orthorhombic RbPrZnTe3 (No. 63) / ML-r2SCAN+rVV10 (remark: without LO-TO splitting) / highest zone-center phonon frequency 182 cm-1
Mg3MoN4 (P41212) / ML-r2SCAN (remark: without LO-TO splitting) / highest zone-center phonon frequency 876 cm-1
CsMgPO4·6H2O (F-43m) / ML-r2SCAN (remark: without LO-TO splitting) / highest zone-center phonon frequency 3432 cm-1
Ba9Ac4Sc4N14 (I4) / ML-r2SCAN (remark: without LO-TO splitting) / highest zone-center phonon frequency 627 cm-1